Zr3Nb3BrF32 (R3, No. 146) / ML-r2SCAN / ion-clamped dielectric constant (r²SCAN) 2.3
SrAl2Si4S12 (P4/mcc, No. 124) / ML-r2SCAN / ion-clamped dielectric constant (r²SCAN) 4.3
Zn16S15 (I-43m) / ML-r2SCAN / ion-clamped dielectric constant (r²SCAN) 5.6
La2MgSiN4 (P21/m, No. 11) / ML-r2SCAN / ion-clamped dielectric constant (r²SCAN) 6.6
La3Au3As4 (I-43d, No. 220) / ML-r2SCAN / ion-clamped dielectric constant (r²SCAN) 21
SiSCl2 (P2, No. 3) / ML-r2SCAN / ion-clamped dielectric constant (r²SCAN) 2.9
Sc2Te3 (Fddd, No. 70) / ML-HSE06 / ε_∞ 10
RaFe2(P2O7)2 (C2/c) / ML-HSE06 / ε_∞ 3.0
Li13PdI17Br2 (R-3, No. 148) / ML-HSE06 / ε_∞ 5.3
Hf2N2Se (P63mc, No. 186) / ML-r²SCANh / ε_∞ 8
Lu2O2(O2) (C2/m, No. 12) / ML-r2SCAN / ε_∞ 4.0
K3AuSe2 (R-3c) / ML-r2SCAN / ion-clamped dielectric constant (r²SCAN) 3.5
Cu2Si3B4S9 (Fdd2, No. 43) / ML-r²SCAN and r²SCAN+rVV10 / ε_∞ 6.9
Rb3Nb(O2)4 (I-42m, No. 121) / ML-r2SCAN / ion-clamped dielectric constant (r²SCAN) 2.7
Sr2ZnAs2 (Cmc21, No. 36) / ML-r2SCAN / ε_∞ 9
CaSn3O4 (P-62c, No. 190) / ML-r2SCAN / ion-clamped dielectric constant (r²SCAN) 6.0
Sr6Sc2Ga4O15 (Cc, No. 9) / ML-r2SCAN / ion-clamped dielectric constant (r²SCAN) 3.6
AgAsS (Pca21) / ML-HSE06, on the structure from r²SCAN+rVV10 / optical dielectric constant ε_∞ calculated with HSE06 10
Pb3Hf5Si8O32 (P-4m2, No. 115) / ML-r2SCAN / ion-clamped dielectric constant (r²SCAN) 3.9
CsCuSiS4 (I4/mcm, No. 140) / ML-HSEsol / ε_∞ 4.0
NaTbGeO4 (P1, No. 1) / ML-r2SCAN / ε_∞ 3.2
Ca2OsH6 (Fm-3m, No. 225) / ML-r2SCAN / ε_∞ 4.2
LaFeO3 (R3c, No. 161) / ML-HSE06 / ε_∞ 5.3
Tb2Co(SeO4)2(TeO3)2 (P-1) / ML-r²SCAN+U and HSE06 / ε_∞ 3.3
MgZnHg2Se4 (Pmm2, No. 25) / ML-HSE06 / ε_∞ 6.8
TaNbZn2O7 (C2/m, No. 12) / ML-HSE06 / ε_∞ 4.3
Ba9SiO11 (P4, No. 75) / ML-r²SCAN and r²SCAN+rVV10 / ε_∞ 3.7
Bi2ThS4I2 (I4/mmm) / ML-r2SCAN / ion-clamped dielectric constant (r²SCAN) 8
Na5AlS4 (P21/m, No. 11) / ML-HSE06 / ε_∞ 3.4
Al5As3Se3 (Pmm2, No. 25) / ML-HSE06 / ε_∞ 6.6
Na13Mn5O16 (P-42m) / ML-HSE06 / ε_∞ 3.0
InRuF6 (P-1, No. 2) / ML-PBEsol+U / ε_∞ 2.9